Machine-learning estimates for known or invented materials

With ML-r²SCAN with spin–orbit coupling, we obtain for RbTiF5 [Imma] a magnitude of the valence-band spin splitting of 0.00 meV.

Calculations on Ba3SnCl8 [I4/mmm] with ML-r²SCAN with spin–orbit coupling yield a magnitude of the valence-band spin splitting of 0.00 meV.